# Properties predicted by machine learning (not simulated directly)

[ML-r2SCAN] tetragonal ordered Nb₂Si₀.₈₇₅Ge₀.₁₂₅ (I4/mmm, tetragonal): shear modulus = 109 GPa
[ML-r2SCAN+rVV10 with HSE06 band edges] P213 CoSi(100) on P4/nmm Ba2OTe(001) (remark: this method failed a lab check): Ec − EF at the interface = 0.71 eV
[ML-HSE06] triclinic CGeO₇Y₂ (P1̄, triclinic): electronic contribution to the dielectric constant = 3.31
[ML-r2SCAN] monoclinic HfN₉O₆P₃Si₃Sn₂ (P2₁, monoclinic) (remark: without LO-TO splitting): highest-frequency Γ mode without LO–TO splitting = 1315 cm-1
[ML-PBEsol] tetragonal ScO (scandium monoxide) (P4₂/nmc, tetragonal): compression modulus = 135 GPa
[ML-HSE06] BaCa7Se8 (P21), I on Se's site (remark: further charges may be stable): trap level Et − Ev (0/1-) = 3.36 eV
[ML-r2SCAN+rVV10 with HSE06 band edges] Zn(0001) on Sr-ended SrZrO3(101) (orthorhombic perovskite structure): Ec − EF at the interface = 1.76 eV
[ML-r2SCAN+rVV10 with HSE06 band edges] Td-WTe₂/Bi₂Te₃ monolayer contact (remark: this method failed a lab check): Ec − EF at the interface = -0.25 eV
[ML-r2SCAN+rVV10 with HSE06 band edges] cubic ZnS (110) contacted by hexagonal Ru (0001) (remark: this method failed a lab check): Ec − EF at the interface = 0.91 eV
[an ML model of a learned potential] Sb-Se-As-Te glass (23 at.% Se, 22 at.% As and 22 at.% Te, balance Sb): density ρ = 5.46 g/cm³
[ML-r2SCAN+rVV10] CsRb2Ca2Br7 (I4/mmm): heat of formation = -2.19 eV atom⁻¹
[ML-RPBE] Ba2SnSiAs4 (C2/c), (112) surface: H adsorption energy (RPBE) = -0.15 eV